# Values estimated by a neural network for real and hypothetical materials (not simulated directly)

According to ML-r2SCAN+rVV10, Ca2HfO5 [No. 8] has a ΔEf of -3.06 eV atom⁻¹.